Estimates, from a fitted model

For each compound: ML-estimated volume per atom [Å³]; ML-estimated characteristic Debye temperature [K]
Li2Ge3PtO9 11.04 428
La4RuSi 29.2 181
W3SeO8 14.99 291
KLiZn4Nd2 24.7 209
VCl5 26.2 169
CuH6C3IO3 11.91 232
Na2Al2Sn3H4O12 9.92 517
Ba0.2Sr0.8SnF6 15.30 266
Ca0.98Ba0.02I2 41.0 138
BeAlGeO4(OH) 9.14 712
CsHoO2 18.36 301
Ni6BaS2Cl5O8 15.94 310
RbGdZnSe3 28.7 186
BaAs2TiO8 [P-1, #2] 14.44 385
Dy6ReO12 13.46 397
Eu2MgGe2O7 14.74 373
GdMoTaO6 12.61 421
ZrBiSe [P4/nmm, #129] 24.2 229
NaTlH4IrO6 10.75 275
K2ZnI4 41.5 112
CsGaH8O4 11.63 258
CsBi(MoO4)2 17.30 217
CrBH6C4Ag2F5 11.66 237
Li2Co7S4Cl4O14 [P-1, #2] 14.21 343
Nb4Mo9I4O 19.14 233
Mn0.9Ag0.1Ga4 17.09 355
Ba10O(PO4)6 14.96 357
Ge2H6S 14.78 213
BaWCl6 26.2 177
MgCo12B6 9.45 564
Be2B3HO7 8.81 696
SOF2 16.27 159